Estimates for ideal, clean interfaces

| Crystal | Theory | Remark | Work of separation [J/m²] |
|---|---|---|---|
| cubic BaF2(111)/hexagonal Si3N4(0001) junction | ML-predicted r2SCAN+rVV10 | - | 2.43 |
| tetragonal Ni2B(110)/tetragonal ZrS(001) junction | ML-predicted r2SCAN+rVV10 | - | 2.33 |
| rhombohedral BaTiF6(01-12)/rhombohedral LaSb5O12(10-14) junction | ML-predicted r2SCAN+rVV10 | - | 0.64 |
| Pm-3m TbMg(100) on I-42d CuBSe2(101) | ML-predicted r2SCAN+rVV10 | this method failed a lab check: work of separation | 2.72 |
| cubic BaNbO3(100)/rutile RuO2(100) junction | ML-predicted r2SCAN+rVV10 | - | 2.94 |
| tetragonal BaTe3(101)/perovskite LaLuO3(111) junction | ML-predicted r2SCAN+rVV10 | - | 0.83 |
| cubic Co2MnSi(110)/rock-salt NaI(110) junction | ML-predicted r2SCAN+rVV10 | this method failed a lab check: work of separation | 0.57 |
| cubic MgAu(111)/hexagonal Ni3N(11-21) junction | ML-predicted r2SCAN+rVV10 | - | 2.61 |
| fcc Pt(111)/orthorhombic YGe(001) junction | ML-predicted r2SCAN+rVV10 | - | 3.68 |
| fcc Ag(111)/cubic LaNi2(100) junction | ML-predicted r2SCAN+rVV10 | - | 2.21 |
| cubic RuAl(100)/cubic V3Sb(100) junction | ML-predicted r2SCAN+rVV10 | - | 5.64 |
| orthorhombic W2C(010)/orthorhombic YAlO3(001) junction | ML-predicted r2SCAN+rVV10 | this method failed a lab check: work of separation | 2.5 |
| P63/m PrBr3(10-10) on P-3c1 Mg4Ta2O9(0001) | ML-predicted r2SCAN+rVV10 | - | 0.36 |
| cubic Cu3Au(111)/hexagonal ZrB2(10-11) junction | ML-predicted r2SCAN+rVV10 | - | 3.17 |
| trigonal ZrTe2(0001)/orthorhombic Pd2B(110) junction | ML-predicted r2SCAN+rVV10 | - | 1.11 |
| trigonal Ti2O(0001)/rhombohedral Ba3Nb2O8(0001) junction | ML-predicted r2SCAN+rVV10 | this method failed a lab check: work of separation | 0.49 |
| B2 ErMg(100)/cubic Si(100) junction | ML-predicted r2SCAN+rVV10 | this method failed a lab check: work of separation | 3.86 |
| Sr(111)/Ta-terminated ε-TaN-structured TaN(0001) interface | ML-predicted r2SCAN+rVV10 | this method has passed no lab check, and failed one on pairs that react | 2.7 |
| cuprite Cu2O(111)/hexagonal AlN(0001)A junction | ML-predicted r2SCAN+rVV10 | - | 2.87 |
| F-43m CdS(110) on R-3m BaNiF6(11-20) | ML-predicted r2SCAN+rVV10 | - | 0.42 |
| tetragonal WSi2(001)/cubic MgAu(110) junction | ML-predicted r2SCAN+rVV10 | - | 2.42 |
| α-Ga(100)/CsCl-type SmRh(110) junction | ML-predicted r2SCAN+rVV10 | - | 2.4 |
| hexagonal TaB2(10-11)/tetragonal Ti5Se4(100) junction | ML-predicted r2SCAN+rVV10 | - | 0.82 |
| α2-Ti3Al(20-21)/anti-ThCr2Si2-type Gd2BiO2(001) junction | ML-predicted r2SCAN+rVV10 | - | 2.93 |
| hexagonal MoSe2(0001)/cubic PbS(110) junction | ML-predicted r2SCAN+rVV10 | - | 0.4 |
| I4/mmm Y2BiO2(103) on Pm-3m NdCd(110) | ML-predicted r2SCAN+rVV10 | - | 1.43 |
| cubic TiN(100)/cubic ZrRh3(100) junction | ML-predicted r2SCAN+rVV10 | - | 2.73 |
| cubic TmAu(100)/orthorhombic Fe3Al2Si4(010) junction | ML-predicted r2SCAN+rVV10 | - | 3.32 |
| cubic ScAs(100)/half-Heusler TaRuSb(100) junction | ML-predicted r2SCAN+rVV10 | this method failed a lab check: work of separation | 1.7 |
| chalcopyrite AgGaTe2(101)/α-BiTaO4(010) junction | ML-predicted r2SCAN+rVV10 | - | 0.35 |
| orthorhombic CsPbBr3(010)/tetragonal Bi2O2Te(103) junction | ML-predicted r2SCAN+rVV10 | - | 0.49 |
| Pbcn Mo2C(010) on Pm-3m NdCd(111) | ML-predicted r2SCAN+rVV10 | - | 3.44 |